compound; space group; theory; result
Ba3As4; Fdd2; ML-DFT (r2SCAN); highest polar longitudinal frequency 224 cm-1
Sr₃Mg₃IrPd₂ intermetallic; #189; ML-DFT (r2SCAN); interband ε2 (5 eV) 2.97